Estimated by a model fitted to DFT

- rock-salt MgO, Al_Mg substitution paired with interstitial sodium: surrogate HSE06 fixed-charge binding energy (q = +2) -0.35 eV
- monoclinic HfO2, Mg-on-Hf substitution as a nearest neighbour of substitutional P on the Hf site: surrogate HSE06 reaction energy gain for Mg_Hf(-2) + P_Hf(-1) → Mg_Hf–P_Hf(-3) 0.11 eV
- zinc-blende GaSb [F-43m], substitutional Hf on the Ga site in the first coordination shell of Re occupying one Ga site: surrogate HSE06 binding energy (positive if they attract) (Fermi level at the valence band's top) -0.19 eV
- C [Fd-3m], extra H atom between lattice sites immediately neighbouring Ba occupying one C site: estimated HSE06 neutral-state association energy 3.66 eV
- monoclinic Ga2O3, one Fe atom in place of a host Ga atom immediately neighbouring one Na atom in place of a host Ga atom: ML-predicted HSE06 binding energy (positive if they attract) (Fe_Ga(+1) + Na_Ga(0) → Fe_Ga–Na_Ga(+1)) 0.58 eV
- In0.5Ga0.5As, with In and Ga in alternate (001) planes (the real alloy is mostly random), Al_Ga-Zn_Ga complex: ML-HSE06 binding energy when E_F lies at the valence band's top -0.02 eV
- wurtzite GaN, Zr-on-Ga substitution in the first coordination shell of the Be_Ga substitutional defect: ML-HSE06 energy released by the reaction Be_Ga(-1) + Zr_Ga(+1) → Be_Ga–Zr_Ga(0) 0.6 eV
- cuprite Cu2O, F on O's site next to Ta on Cu's site: ML-estimated HSE06 binding energy (positive if they attract) (between neutral defects) 1.59 eV
- 3C-GaP, In substituting for Ga next to a H_i interstitial: ML-estimated HSE06 binding energy (attraction positive) for In_Ga(0) + H_i(-1) → In_Ga–H_i(-1) 0.09 eV
- wurtzite AlN, Mo on the Al site paired with substitutional Zn on the Al sublattice: estimated HSE06 energy released by the reaction Mo_Al(0) + Zn_Al(-1) → Mo_Al–Zn_Al(-1) 0.14 eV
- hafnon, HfSiO4, 1NN complex of Sn on the Hf sublattice with Ti on the Hf sublattice: estimated HSE06 defect-pair binding energy for Sn_Hf(0) + Ti_Hf(0) → Sn_Hf–Ti_Hf(0) -0.02 eV
- HfZrO4 [Pc], Ga_Zr-Li_Zr pair, an ordered alloy: estimated HSE06 binding energy (positive if they attract) (Ga_Zr(-1) + Li_Zr(-3) → Ga_Zr–Li_Zr(-4)) -0.18 eV